VGe6Ru4Rh3 (I4/mmm, tetragonal) by ML-DFT (r2SCAN) -> states at the Fermi level 0.308 per eV per atom
Ca2Si3 (Cmcm, orthorhombic) by ML-DFT (r2SCAN) -> states at the Fermi level 0.413 per eV per atom
La2MnAlO6 (P4/mmm, tetragonal) by ML-r2SCAN+U -> states at the Fermi level 0.0600 per eV per atom
La3Nd3Ta5In5Co3 (C2/m, monoclinic) by ML-DFT (r2SCAN) -> states at the Fermi level 0.675 per eV per atom
MgPd2Se (P4/mmm) by ML-DFT (r2SCAN) -> states at the Fermi level 0.361 per eV per atom
Zr4GeCuAs2 (Pm, monoclinic) by ML-DFT (r2SCAN) -> states at the Fermi level 0.549 per eV per atom
Hf2ZrPd (P312, trigonal) by ML-DFT (r2SCAN) -> states at the Fermi level 0.92 per eV per atom
Ba4IrAg2 (C2/m, monoclinic) by ML-DFT (r2SCAN) -> states at the Fermi level 0.560 per eV per atom
Sc5Ru2Pd (I4/mcm, tetragonal) by ML-DFT (r2SCAN) -> states at the Fermi level 0.78 per eV per atom
La4PdCu3 (Pmm2, orthorhombic) by ML-DFT (r2SCAN) -> states at the Fermi level 0.85 per eV per atom
NiPtMoAl (P4mm) by ML-DFT (r2SCAN) -> states at the Fermi level 0.538 per eV per atom
La2ZrPt4As3 (P-4m2) by ML-DFT (r2SCAN) -> states at the Fermi level 0.420 per eV per atom
Sc3CoMo3Rh5 (Pmm2, orthorhombic) by ML-DFT (r2SCAN) -> states at the Fermi level 0.653 per eV per atom
Cr3Mo4 (I4/mmm, tetragonal) by ML-DFT (r2SCAN) -> states at the Fermi level 0.395 per eV per atom
DyCu2Ge2 (P4/nmm, tetragonal) by ML-DFT (r2SCAN) -> states at the Fermi level 0.297 per eV per atom
CaTh2Pd4 (Immm, orthorhombic) by ML-DFT (r2SCAN) -> states at the Fermi level 0.602 per eV per atom